# Surrogate-model predictions for known or invented materials

Task: estimate the ML-DFT-r2SCAN result for AgGaScSn (No. 47).
Answer: plasma frequency 5.6 eV

Q: What does ML-DFT-r2SCAN give for AlBa4Ge (No. 12)?
A: The plasma frequency is 1.6 eV.

Task: estimate the ML-r²SCAN+rVV10 result for AgGePo3Sr3 (No. 166).
Answer: plasma frequency 2.9 eV

Q: What does ML-DFT-r2SCAN give for Co3Cu5In16 (No. 139)?
A: The plasma frequency is 4.2 eV.